Neither calculated nor measured, every value below is a machine-learned model's estimate of what the named method would find. Some random noise has been added.

The ML-estimated hybrid DFT (HSE06) data give the total cluster binding energy for the BPV cluster in diamond cubic silicon (No. 227) (remark: all defects neutral) as 2.46 eV.
Our ML-estimated DFT (r2SCAN) estimate of the segregation energy for interstitial W placed at the Ca (fcc)-on-SiGe(001) interface (remark: an idealized interface) is -1.50 eV.
The short answer is that the ML-estimated DFT (r2SCAN) relaxed work of separation for the Cu(001)/rock salt-structured ZrC(110) boundary decorated with 4.5 atoms/nm² of F (remark: not checked against measurements) is 1.52 J/m^2.
The short answer is that the ML-estimated hybrid DFT (HSE06) binding energy (positive if they attract) (between neutral defects) for a vacancy of N next to Sc on Si's site in Si2N2O (Cmc21) is about 3.1 eV.
With exchange and correlation described by ML-estimated hybrid DFT (HSE06), the binding energy for neutral pair from neutral constituents (energy released on pairing) for F on O's site next to interstitial B in HfSiO4 (I41/amd) is about -0.5 eV.
Turning to the N<sub>Ge</sub>–Sn<sub>Ge</sub> complex in diamond-cubic Ge, the ML-estimated hybrid DFT (HSE06) binding energy (neutral pair from neutral constituents, energy released on pairing) amounts to 0.7 eV.
Entry for a film of CuAu(101) on monoclinic tungsten trioxide-structured WO3(001) with 5.5e14 P atoms per square centimetre at the interface (remark: this method failed a lab check: a work of adhesion's change between two substrates): ML-estimated r²SCAN+rVV10 work of separation after relaxation = 0.5 J/m^2.
We consider Br on O's site next to P on O's site in hexagonal La2O3 (P-3m1), for which the ML-estimated hybrid DFT (HSE06) binding energy of the complex (neutral pair from neutral constituents, positive if bound) is about 1.65 eV.
